Q: What does ML-r2SCAN+rVV10 with HSE06 band edges give for Cmcm Al2TiO5(010) on I-42d MgGeP2(100)?
A: The hole barrier from Al₂TiO₅ into MgGeP₂ is -3.2 eV.

Q: What does ML-r2SCAN+rVV10 with HSE06 band edges give for the rhombohedral LaAlO₃ (01-12)/orthorhombic CoAsS (100) heterojunction, coincidence cell 2?
A: The hole barrier from LaAlO₃ into CoAsS is -1.2 eV.

Q: What does ML-r2SCAN+rVV10 with HSE06 band edges give for P-421m BaS3(001) on C2/c SnNb2O6(100)?
A: The hole barrier from BaS₃ into SnNb₂O₆ is -0.9 eV.

Q: What does ML-r2SCAN+rVV10 with HSE06 band edges give for the cubic Dy₂O₃ (110)/fluorite CaF₂ (111) heterojunction (remark: 4f levels left out)?
A: The hole barrier from Dy₂O₃ into CaF₂ is 3.1 eV.

Q: What does ML-r2SCAN+rVV10 with HSE06 band edges give for P-31m CdAs2O6(10-10) on P-3m1 HfS2(0001)?
A: The hole barrier from CdAs₂O₆ into HfS₂ is -3.3 eV.

Task: estimate the ML-r2SCAN+rVV10 with HSE06 band edges result for the orthorhombic SrCaGe (100)/orthorhombic HfGeTe₄ (010) heterojunction.
Answer: hole barrier from SrCaGe into HfGeTe₄ 0.2 eV

Q: What does ML-r2SCAN+rVV10 with HSE06 band edges give for the monoclinic Ga₂O₃ (100)/monoclinic ZrO₂ (111) heterojunction?
A: The hole barrier from Ga₂O₃ into ZrO₂ is -0.2 eV.

Task: estimate the ML-r2SCAN+rVV10 with HSE06 band edges result for the orthorhombic Ta₃N₅ (001)/cubic CdS (110) heterojunction.
Answer: hole barrier from Ta₃N₅ into CdS 0.3 eV

Task: estimate the ML-r2SCAN+rVV10 with HSE06 band edges result for the cubic Li₂Te (110)/tetragonal WO₃ (001) heterojunction.
Answer: hole barrier from Li₂Te into WO₃ 2.2 eV

Task: estimate the ML-r2SCAN+rVV10 with HSE06 band edges result for the cubic KBr (100)/monoclinic As₂Se₃ (010) heterojunction.
Answer: hole barrier from KBr into As₂Se₃ -1.2 eV

Task: estimate the ML-r2SCAN+rVV10 with HSE06 band edges result for the rhombohedral GeTe (11-20)/tetragonal SrTiN₂ (001) heterojunction, coincidence cell 2.
Answer: hole barrier from GeTe into SrTiN₂ 0.0 eV

Q: What does ML-r2SCAN+rVV10 with HSE06 band edges give for the orthorhombic Ag₃PS₄ (010)/trigonal Se (10-10) heterojunction?
A: The hole barrier from Ag₃PS₄ into Se is -0.3 eV.

Task: estimate the ML-r2SCAN+rVV10 with HSE06 band edges result for the chalcopyrite MgGeAs₂ (110)/tetragonal CuInSe₂ (101) heterojunction.
Answer: hole barrier from MgGeAs₂ into CuInSe₂ 0.1 eV

Task: estimate the ML-r2SCAN+rVV10 with HSE06 band edges result for the orthorhombic YAlO₃ (110)/cubic ZrOS (110) heterojunction.
Answer: hole barrier from YAlO₃ into ZrOS -1.8 eV

Q: What does ML-r2SCAN+rVV10 with HSE06 band edges give for the orthorhombic BaTiO₃ (100)/tetragonal Na₂HgO₂ (001) heterojunction, coincidence cell 4?
A: The hole barrier from BaTiO₃ into Na₂HgO₂ is 0.1 eV.

Q: What does ML-r2SCAN+rVV10 with HSE06 band edges give for the cubic KCl (100)/anti-Ruddlesden-Popper Ca₄P₂O (001) heterojunction, coincidence cell 2?
A: The hole barrier from KCl into Ca₄P₂O is -4.2 eV.

Q: What does ML-r2SCAN+rVV10 with HSE06 band edges give for the cubic NaCl (100)/rhombohedral LiRhO₂ (10-14) heterojunction?
A: The hole barrier from NaCl into LiRhO₂ is -2.6 eV.

Q: What does ML-r2SCAN+rVV10 with HSE06 band edges give for the tetragonal WO₃ (001)/tetragonal SnO₂ (101) heterojunction?
A: The hole barrier from WO₃ into SnO₂ is -0.4 eV.

Task: estimate the ML-r2SCAN+rVV10 with HSE06 band edges result for C2/c Ba2ZnO3(001) on F-43m ZnS(110), fit 2.
Answer: hole barrier from Ba₂ZnO₃ into ZnS -0.7 eV

Q: What does ML-r2SCAN+rVV10 with HSE06 band edges give for Pnma YCuS2(100) on Fm-3m PbF2(110)?
A: The hole barrier from YCuS₂ into PbF₂ is 3.0 eV.

Task: estimate the ML-r2SCAN+rVV10 with HSE06 band edges result for the orthorhombic BaNb₂O₆ (010)/cubic MgAl₂O₄ (111) heterojunction.
Answer: hole barrier from BaNb₂O₆ into MgAl₂O₄ -0.6 eV

Q: What does ML-r2SCAN+rVV10 with HSE06 band edges give for the cubic GaP (110)/rhombohedral CdCN₂ (11-20) heterojunction?
A: The hole barrier from GaP into CdCN₂ is 1.2 eV.

Task: estimate the ML-r2SCAN+rVV10 with HSE06 band edges result for the cubic NaCl (100)/tetragonal MgSiAs₂ (101) heterojunction.
Answer: hole barrier from NaCl into MgSiAs₂ -3.7 eV

Q: What does ML-r2SCAN+rVV10 with HSE06 band edges give for the rhombohedral Sb₂Te₂Se (0001)/paraelectric BaAl₂O₄ (0001) heterojunction?
A: The hole barrier from Sb₂Te₂Se into BaAl₂O₄ is 1.9 eV.

Task: estimate the ML-r2SCAN+rVV10 with HSE06 band edges result for the monoclinic Y₂MoO₆ (010)/cubic ZnSe (111)A heterojunction.
Answer: hole barrier from Y₂MoO₆ into ZnSe -2.2 eV

Task: estimate the ML-r2SCAN+rVV10 with HSE06 band edges result for the cubic SiC₂N₄ (110)/cubic BaZrO₃ (110) heterojunction.
Answer: hole barrier from SiC₂N₄ into BaZrO₃ 0.2 eV

Task: estimate the ML-r2SCAN+rVV10 with HSE06 band edges result for the 1:2 ordered perovskite Ba₃MgNb₂O₉ (11-20)/kesterite Cu₂ZnSnS₄ (100) heterojunction.
Answer: hole barrier from Ba₃MgNb₂O₉ into Cu₂ZnSnS₄ -2.4 eV

Q: What does ML-r2SCAN+rVV10 with HSE06 band edges give for P3121 BiPO4(0001) on F-43m ZnTe(110), fit 4?
A: The hole barrier from BiPO₄ into ZnTe is -2.8 eV.

Task: estimate the ML-r2SCAN+rVV10 with HSE06 band edges result for the zinc-blende ZnTe (100)/cubic GaAs (110) heterojunction.
Answer: hole barrier from ZnTe into GaAs 0.0 eV

Q: What does ML-r2SCAN+rVV10 with HSE06 band edges give for the rhombohedral SrCN₂ (01-12)/tetragonal CuGaS₂ (110) heterojunction?
A: The hole barrier from SrCN₂ into CuGaS₂ is -1.7 eV.

Task: estimate the ML-r2SCAN+rVV10 with HSE06 band edges result for Fm-3m KI(100) on P-3m1 CaMg2As2(10-11).
Answer: hole barrier from KI into CaMg₂As₂ -2.6 eV

Q: What does ML-r2SCAN+rVV10 with HSE06 band edges give for the monoclinic Cu₂SiSe₃ (010)/tetragonal Ba₂SnO₄ (001) heterojunction?
A: The hole barrier from Cu₂SiSe₃ into Ba₂SnO₄ is 2.0 eV.